Estimates for ideal, clean interfaces

a WC-type molybdenum phosphide (0001)/cubic ceria(110) junction was studied in estimated r2SCAN+rVV10 (remark: this method failed a lab check: work of separation), where its ideal work of separation equals 2.39 J/m^2.
an orthorhombic AuSn4(001)/cubic ZrRu(110) junction was studied in estimated r2SCAN+rVV10, where its ideal work of separation equals 2.57 J/m^2.